ML-r2SCAN+D4 predicts that Sc15Sn2B10Mo2N9 (P1) has a bulk modulus B of 174 GPa.